Machine-learning estimates for possibly hypothetical materials (not calculations):

| Crystal | Functional | Remark | Mean coordination |
|---|---|---|---|
| amorphous Ta0.28B0.28C0.34N0.1 (ρ = 2.866 g/cm³) | ML-r²SCAN+rVV10 | a learned potential made the glass; the potential biases the coordination | 5 |
| amorphous Ni28Co18P33B21 | ML-r2SCAN meta-GGA | a learned potential made the glass | 9 |
| amorphous Sn0.43La0.24Si0.04Se0.29 | ML-r²SCAN+rVV10 | a learned potential made the glass | 5 |
| amorphous Si0.51Te0.49 | ML-r²SCAN+rVV10 | a learned potential made the glass | 3 |
| amorphous Ge0.08As0.43Te0.44S0.05 | ML-r²SCAN+rVV10 | a learned potential made the glass | 3 |
| Nb0.53Ni0.47 glass (ρ = 2.735 g/cm³) | ML-r²SCAN+rVV10 | a learned potential made the glass; the potential biases the coordination | 10 |
| Y0.44Ni0.15Zr0.09B0.32 glass | ML-r2SCAN meta-GGA | a learned potential made the glass | 11 |
| amorphous Sb0.16Te0.42Se0.42 | ML-r²SCAN+rVV10 | a learned potential made the glass | 2 |
| amorphous Ge29Fe44Hf27 | ML-r²SCAN+rVV10 | a learned potential made the glass | 12 |
| amorphous Al0.08Si0.53N0.28H0.11 (ρ = 2.494 g/cm³) | ML-r²SCAN+rVV10 | a learned potential made the glass; the potential biases the coordination | 4 |
| amorphous Mo0.32Sb0.05Te0.1S0.53 | ML-r²SCAN+rVV10 | a learned potential made the glass | 5 |
| Fe0.93Co0.04P0.03 glass | ML-r2SCAN meta-GGA | a learned potential made the glass | 13 |
| amorphous Al48H22C30 at 2.101 g/cm³ | ML-r²SCAN+rVV10 | a learned potential made the glass; the potential biases the coordination | 4 |
| Fe0.57Al0.25B0.18 glass | ML-r2SCAN meta-GGA | a learned potential made the glass | 12 |
| W0.58Cu0.15Hf0.12B0.15 glass | ML-r2SCAN meta-GGA | a learned potential made the glass | 12 |
| amorphous Ni0.04W0.04B0.7H0.22 (ρ = 2.464 g/cm³) | ML-r²SCAN+rVV10 | a learned potential made the glass; the potential biases the coordination | 6 |
| amorphous Se0.85S0.15 | ML-r²SCAN+rVV10 | a learned potential made the glass | 2 |
| amorphous germanium-antimony-selenium-sulfur (17 at.% Ge, 43 at.% Sb, 22 at.% Se and 18 at.% S) | ML-r²SCAN+rVV10 | a learned potential made the glass | 3 |
| amorphous Fe0.54B0.2Te0.26 | ML-r2SCAN meta-GGA | a learned potential made the glass | 9 |
| amorphous Zn14Sb39Te47 | ML-r²SCAN+rVV10 | a learned potential made the glass | 3 |
| amorphous W49Te43Se8 | ML-r²SCAN+rVV10 | a learned potential made the glass | 7 |
| amorphous Ge51As21Sb5Se23 | ML-r²SCAN+rVV10 | a learned potential made the glass | 3 |
| amorphous Al31La23B37Nb9 | ML-r2SCAN meta-GGA | a learned potential made the glass | 10 |
| amorphous Zn0.23Se0.68S0.09 | ML-r²SCAN+rVV10 | a learned potential made the glass | 3 |
| amorphous Si8Ga4Te40As48 | ML-r²SCAN+rVV10 | a learned potential made the glass | 3 |
| amorphous Si58Ge21Se21 | ML-r²SCAN+rVV10 | a learned potential made the glass | 4 |
| amorphous C38B48Al14 at 2.035 g/cm³ | ML-r²SCAN+rVV10 | a learned potential made the glass; the potential biases the coordination | 4 |
| amorphous Ta0.12Te0.88 | ML-r²SCAN+rVV10 | a learned potential made the glass | 3 |
| amorphous Si0.16Te0.77Se0.07 | ML-r²SCAN+rVV10 | a learned potential made the glass | 2 |
| amorphous silicon-hydrogen (94 at.% Si and 6 at.% H, ρ = 2.467 g/cm³) | ML-r²SCAN+rVV10 | a learned potential made the glass; the potential biases the coordination | 4 |
| amorphous Si0.19Sb0.15Se0.57S0.09 | ML-r²SCAN+rVV10 | a learned potential made the glass | 3 |
| amorphous B-C-Si (42 at.% C and 11 at.% Si, balance B, ρ = 1.772 g/cm³) | ML-r²SCAN+rVV10 | a learned potential made the glass; the potential biases the coordination | 4 |